A fitted model's guesses for real and hypothetical materials:

When Ir3Ta on amorphous SiO2 is calculated with ML-r²SCAN (remark: a learned potential made the glass), the unrelaxed work of separation is 1.03 J/m².
We ran ML-r²SCAN on Ca3Ir2In3 in C2/m, No. 12 and found that its formation energy is -0.54 eV per atom.
When Hf3InC2 MAX phase is calculated with ML-r²SCAN, the resistivity at 300 K is 16.2 μΩ cm.
We ran ML-r2SCAN+U on Ca4Ti4O11 in Pm, No. 6 and found that its shear modulus is 84 GPa.
When Ti5Rh in Cmmm is calculated with ML-r²SCAN, the shear modulus is 50 GPa.
We ran ML-r2SCAN+rVV10 on amorphous SiH (ρ = 1.769 g/cm³) (remark: a learned potential made the glass) and found that its Young's modulus is 45.8 GPa.
We ran ML-r2SCAN+rVV10 on amorphous Ti0.72Al0.28Ox (remark: a learned potential made the glass) and found that its Young's modulus is 135 GPa.
We ran ML-r2SCAN+rVV10 on La7Ta6O21 in R-3m and found that its bulk modulus is 175 GPa.